Surrogate-model predictions

{"compound": "Cmcm Pd3S(110) on Fm-3m Cu(111)", "method": "ML-r2SCAN+rVV10", "work of separation [J/m²]": 2.53}